# Surrogate-model predictions

* Ag2P2Se6 [No. 12]: ML-r²SCAN me* 0.77 m₀
* LiGa(PO4)F [No. 2]: ML-r²SCAN me* 0.53 m₀
* BVO4 [No. 186]: ML-r²SCAN me* 5.3 m₀
* Sr5FeSnPb2O12 [P21]: ML-r2SCAN+U me* 0.44 m₀
* ZnCo2V2O8 [No. 12]: ML-r2SCAN+U me* 5.9 m₀
* FrPBr6 [P-1]: ML-r2SCAN+rVV10 me* 1.06 m₀
* Bi9Ga6O26 [P1]: ML-r²SCAN me* 8.4 m₀
* LiNiGaO3 [No. 21]: ML-r²SCAN me* 0.52 m₀
* C6H3Ag2BrO4S [P21/c]: ML-r2SCAN+rVV10 me* 2.9 m₀
* CsRbGdLuSe3S [No. 15]: ML-r2SCAN+rVV10 me* 0.66 m₀
* CuMnWO5F [Pna21]: ML-r2SCAN+U me* 3.3 m₀
* Hf2FeNi4As4F34 [No. 10]: ML-r2SCAN+U me* 10.9 m₀
* Ca5VF8 [No. 65]: ML-r2SCAN+U me* 0.64 m₀
* Ba3Ra3Mg2Cl8F8 [No. 99]: ML-r²SCAN me* 0.50 m₀
* Be2PbF8 [No. 12]: ML-r2SCAN+U me* 1.12 m₀
* Tl2GeTeO6 [No. 146]: ML-r2SCAN+rVV10 me* 0.93 m₀
* NaCr5Ni3P2O16 [No. 38]: ML-r2SCAN+U me* 7.3 m₀
* Lu15GaO16Se8 [P1]: ML-r²SCAN me* 0.62 m₀
* Sr2Mn3ZnN5 [No. 2]: ML-r²SCAN me* 2.8 m₀
* Li3Ni11P8O31 [No. 12]: ML-r2SCAN+U me* 18.8 m₀
* Rb3TeO3F3 [No. 146]: ML-r²SCAN me* 0.74 m₀
* Cs5KBi2 [P-6m2]: ML-r2SCAN+rVV10 me* 0.163 m₀
* Na2Sn3NpS6 [No. 44]: ML-r2SCAN+rVV10 me* 9.3 m₀
* SrMgS2 [No. 194]: ML-r2SCAN+rVV10 me* 0.52 m₀
* GaFe2O4F2 [No. 2]: ML-r2SCAN+U me* 1.79 m₀
* Cs3CoF7 [No. 14]: ML-r2SCAN+U+rVV10 me* 39 m₀
* BaGe2Al2O8 [No. 166]: ML-r2SCAN, without spin-orbit coupling, over all directions me* 0.45 m₀
* CoH20C19N12O8 [No. 15]: ML-r2SCAN+rVV10 me* 13.6 m₀
* Ca2SnTe3 [No. 15]: ML-r2SCAN+rVV10 me* 0.31 m₀
* BaP2S6 [No. 15]: ML-r²SCAN me* 1.46 m₀
* Y5Cd5P5Se2S3 [No. 13]: ML-HSE06 with spin-orbit coupling where it matters, over all directions me* 0.48 m₀
* TiBi2WCl3O8 [No. 1]: ML-r2SCAN+rVV10 me* 3.4 m₀